Q: What does ML-r2SCAN give for La-doped Ni at 600 K?
A: The free energy of segregation to grain boundaries is -2.20 eV.

Task: estimate the ML-r2SCAN result for Cu-doped Au at 600 K.
Answer: free energy of segregation to grain boundaries -0.15 eV

Q: What does ML-r2SCAN give for I-doped Pt at 600 K?
A: The free energy of segregation to grain boundaries is -1.03 eV.

Q: What does ML-r2SCAN give for Cu-doped Au at 650 K?
A: The free energy of segregation to grain boundaries is -0.15 eV.

Task: estimate the ML-r2SCAN result for Zn-doped W at 400 K.
Answer: free energy of segregation to grain boundaries -0.93 eV

Task: estimate the ML-r2SCAN result for Nb-doped Mo at 700 K.
Answer: free energy of segregation to grain boundaries -0.12 eV

Q: What does ML-r2SCAN give for Cr-doped W at 900 K?
A: The free energy of segregation to grain boundaries is -0.58 eV.

Q: What does ML-r2SCAN give for Bi in Ni at 800 K?
A: The free energy of segregation to grain boundaries is -1.14 eV.

Task: estimate the ML-r2SCAN result for Sb-doped Ta at 500 K.
Answer: free energy of segregation to grain boundaries -0.74 eV

Q: What does ML-r2SCAN give for Sr-doped hcp-Co at 600 K?
A: The free energy of segregation to grain boundaries is -1.86 eV.

Q: What does ML-r2SCAN give for Tl-doped Ti at 800 K?
A: The free energy of segregation to grain boundaries is -0.33 eV.

Task: estimate the ML-r2SCAN result for Pt-doped W at 750 K.
Answer: free energy of segregation to grain boundaries -1.72 eV

Q: What does ML-r2SCAN give for Br in Mo at 500 K?
A: The free energy of segregation to grain boundaries is -1.78 eV.

Task: estimate the ML-r2SCAN result for Zr-doped hcp-Co at 600 K.
Answer: free energy of segregation to grain boundaries -0.90 eV

Q: What does ML-r2SCAN give for In-doped Ni at 450 K?
A: The free energy of segregation to grain boundaries is -0.74 eV.

Q: What does ML-r2SCAN give for Co-doped Pd at 450 K?
A: The free energy of segregation to grain boundaries is -0.17 eV.